compound  space group  method  result
YLiTe  F4̄3m  ML-r²SCAN, quasi-harmonic to first order  αV/3 at 300 K (r2SCAN) 19.2 10⁻⁶/K
Pb3As2S8  R-3c  ML-r2SCAN  orientation-averaged linear expansion coefficient α(300 K) 18.1 10⁻⁶/K